Surrogate-model predictions

fcc Pt(111) on a tetragonal Ta₅Si₃(110) substrate by estimated r²SCAN+rVV10 -> work of separation 5.55 J/m^2